Estimated by a model fitted to DFT

film of TiGa$_{3}$(112) (I4/mmm) on Ru(10$\bar{1}$1) (P6$_{3}$/mmc) by ML-predicted r²SCAN+rVV10 → work of separation 4.7 J m-2
film of LaRh$_{2}$(111) (Fd$\bar{3}$m) on Pt$_{5}$Se$_{4}$(001) (P2$_{1}$/c) by ML-predicted r²SCAN+rVV10 → work of separation 2.3 J m-2
film of Ni$_{2}$Si(001) (Pnma) on FeAl$_{3}$Si$_{2}$(001) (Pbcn) by ML-predicted r²SCAN+rVV10 → work of separation 3.7 J m-2
Co(0001)/orthorhombic perovskite-type LaGaO$_{3}$(010) by ML-predicted r²SCAN+rVV10 (remark: this method failed a lab check: a work of adhesion's change between two substrates) → work of separation 2 J m-2
Hf(0001) on Ti-ended Ti2AlN(0001) (211 MAX structure) by ML-predicted r²SCAN+rVV10 (remark: this method has passed no lab check, and failed one on pairs that react) → work of separation 4.4 J m-2
film of Yb(110) (Fm$\bar{3}$m) on In$_{4}$Sn$_{3}$O$_{12}$(100) (P$\bar{1}$) by ML-predicted r²SCAN+rVV10 (remark: this method failed a lab check: work of separation) → work of separation 3.1 J m-2
P-62m Pd2Ge(10-10) on Pnma LaAsTe(101) by ML-predicted r²SCAN+rVV10 (remark: this method failed a lab check: work of separation) → work of separation 1.3 J m-2
I4/mmm TiAl3(001) on I4/m Ba2CaWO6(110) by ML-predicted r²SCAN+rVV10 (remark: this method failed a lab check: work of separation) → work of separation 1.4 J m-2
film of CuGaSe$_{2}$(103) (I$\bar{4}$2d) on MgMoN$_{2}$(0001) (P6$_{3}$/mmc) by ML-predicted r²SCAN+rVV10 → work of separation 1.7 J m-2
Pt$_{3}$Sn(111)/MnP-type PtSi(011) by ML-predicted r²SCAN+rVV10 (remark: this method has passed no lab check, and failed one on pairs that react) → work of separation 2.9 J m-2
film of Al(110) (Fm$\bar{3}$m) on Mg$_{3}$Sb$_{2}$(01$\bar{1}$1) (P$\bar{3}$m1) by ML-predicted r²SCAN+rVV10 (remark: this method failed a lab check: work of separation) → work of separation 0.7 J m-2
film of LuPd(100) (Pm$\bar{3}$m) on SmRh(100) (Pm$\bar{3}$m) by ML-predicted r²SCAN+rVV10 → work of separation 4.5 J m-2